None of the values below was calculated or measured; each is a machine-learned estimate of what the named method would yield. Some random noise has been added.

The ML-HSE06 prediction for the binding energy (positive if they attract) (between neutral defects) of Al on Zr's site next to interstitial Cr in monoclinic ZrO2 (P21/c) is 5.0 eV.
For Cr(110) on tungsten carbide-type TaN(10-10) with phosphorus at a dose of 1.2e15 cm^-2 trapped beneath the film (remark: not checked against measurements), the ML-r2SCAN relaxed interfacial work of separation is about 0.6 J/m².
What does ML-r2SCAN give for the relaxed adhesion energy (work per area to split the interface, minimized over which surface keeps the impurity) of W(110) deposited over 3.1 hydrogen atoms per square nanometre on Ti-terminated Ti5Si3(0001) (remark: not checked against measurements)? 2.99 J/m².
The E$_{b}$ for neutral defects (energy cost of separating the pair) obtained with ML-HSE06 for C on Si's site next to Mg on Si's site in zinc-blende SiGe (F-43m, an ordered alloy) is 0.1 eV.
The binding energy (> 0 is attractive) for neutral defects for S on O's site next to interstitial B in theta-Al2O3 (C2/m), according to ML-HSE06, is -0.58 eV.
When Ru(0001) bonded to MgO(110) with an amount of nitrogen equivalent to 1/3 ML in between (remark: this method failed a lab check: a work of adhesion's change between two substrates) is treated with ML-r2SCAN+rVV10, the interfacial work of separation is 1.8 J/m².
The ML-HSE06 number for the binding energy of the complex for neutral defects (positive if bound) of Pd on Sn's site next to interstitial Li in alpha-SnO (P4/nmm) is 2.5 eV.
